Machine-learning estimates, not calculations

ML-predicted r2SCAN+rVV10 run on cubic TbHg(110)/body-centered cubic K(110) interface finished: W_sep = 0.7 J/m2
ML-predicted r2SCAN+rVV10 run on L12 ThRh3(100)/monoclinic Ga2O3(100) interface (remark: this method failed a lab check: work of separation) finished: W_sep = 1.4 J/m2
ML-predicted r2SCAN+rVV10 run on P6222 TaGe2(10-11) on Fm-3m Rh(111) finished: W_sep = 3.9 J/m2
ML-predicted r2SCAN+rVV10 run on P42/nmc HfO2(001) on I4/mmm La2O2Te(102) finished: W_sep = 0.8 J/m2
ML-predicted r2SCAN+rVV10 run on tetragonal MoO2(001)/cubic Ba3SnO(100) interface finished: W_sep = 1.7 J/m2
ML-predicted r2SCAN+rVV10 run on tetragonal TiAl(110)/FeB-type TiB(001) interface finished: W_sep = 3.5 J/m2
ML-predicted r2SCAN+rVV10 run on 413 MAX phase AlTi4N3(0001)/body-centered cubic Mo(110) interface finished: W_sep = 5.7 J/m2
ML-predicted r2SCAN+rVV10 run on fcc Cu(100)/orthorhombic YGe3(021) interface finished: W_sep = 2.3 J/m2